Estimated by a model fitted to DFT

| Formula | Space group | Case | Functional | Remark | Result |
|---|---|---|---|---|---|
| zinc-blende boron nitride | - | Co(i) migration, q = 0 | ML-estimated DFT (r2SCAN) | - | migration barrier 0.88 eV |
| bixbyite In2O3 | Ia-3 | K on In's site next to Si on In's site | ML-predicted hybrid DFT (HSE06) | - | E_b (> 0 is attractive) for K(In)⁰ + Si(In)⁺¹ -> (K(In)–Si(In))⁺¹ 1.23 eV |
| wurtzite AlN | P63mc | Y on Al's site next to interstitial K | ML-predicted hybrid DFT (HSE06) | - | E_b (> 0 is attractive) for p-type limit, E_F = E_v 0.06 eV |
| α-quartz SiO2 | P3221 | Fe on Si's site next to Nb on Si's site | estimated hybrid DFT (HSE06) | shallow levels aren't counted | (+1/0) defect level above the top of the valence band 1.31 eV |